Estimates, from a fitted model

Columns: ML-estimated bulk modulus [GPa]; ML-estimated atomic volume Ω [Å³]; ML-estimated formation enthalpy [eV/atom]; ML-estimated melting temperature T_m [K]
CrGe2, 118, 14.39, -0.04, 1200
Cu2AlGe, 111, 13.90, -0.11, 954
Cs3Pb2Pd4Cl15, 14.7, 29.0, -1.26, 680
Ni4Sb2.11Sn9.89, 85, 21.5, -0.20, 900
YbPbO2 [R-3m, rhombohedral], 99, 16.56, -2.50, 1763
Fe3Si3NiCO12, 118, 11.18, -2.20, 1403
Ba0.92Ni4Sn7.31Sb4.69, 84, 22.9, -0.33, 1057
Al0.356Ga0.534B2 [P6/mmm, hexagonal], 165, 8.96, -0.03, 1441
NaC3, 38.9, 14.27, 0.16, 1146
F0.05I0.95, 8.8, 42.6, -0.09, 361
Li0.91As0.09, 16.9, 18.81, -0.23, 615
Mo3Sb5.7Te1.3, 111, 22.5, -0.16, 1476
Pr6MoO12, 127, 15.19, -3.40, 2137
CaPt2S5, 61, 19.95, -0.79, 1264
Ti0.94Nb0.06, 105, 17.60, -0.02, 1707
K0.9Rb0.1F, 31.2, 19.68, -2.94, 1058
Ca2NiO2Ag2Se2 [I4/mmm], 66, 16.81, -1.46, 1465
Li2B2, 67, 10.33, -0.27, 1429
RbCeS0.5O1.5, 58, 22.0, -2.85, 1835
CuBiGeO, 54, 18.54, -0.53, 837
Li2.7Na0.3N, 46.1, 11.58, -0.41, 1015
Nb2Ti2C3, 218, 11.99, -0.83, 2769
NbSb, 132, 20.7, -0.38, 1944
Sm2Ti2Te7 [Fd-3m, cubic], 44.7, 28.6, -1.17, 1395
AlTeBr7 [Pc], 8.7, 35.0, -0.81, 435
FeSnTe3, 28.2, 28.4, -0.21, 917
Fe7.6B0.4Pb3, 97, 15.02, 0.19, 1178
GdNi0.3Pd2.7B0.44, 147, 15.73, -0.77, 1544
ReCl0.03I2.97, 12.6, 36.6, -0.19, 679
Ce2TlSi2Rh2, 90, 20.5, -0.86, 1510
Nb2FeSn2Pt [I-42d, tetragonal], 150, 18.77, -0.40, 1614
SiNiF6, 39.9, 11.08, -2.97, 992